ML-r2SCAN meta-GGA predicts that Er2Ge5Ru3 (space group Ibam, no. 72) (remark: 4f levels left out) has a predicted band gap of 0.00 eV.
ML-r2SCAN meta-GGA predicts that Au3Si4Y2Zn (space group P-4m2, no. 115) has a predicted band gap of 0.00 eV.
ML-r²SCAN+rVV10 gives Nd3Bi7 (space group Immm) (remark: 4f levels left out) a predicted band gap of 0.00 eV.
ML-r2SCAN meta-GGA gives Ba2O6SeZn (space group I4/mcm, no. 140) a predicted band gap of 1.38 eV.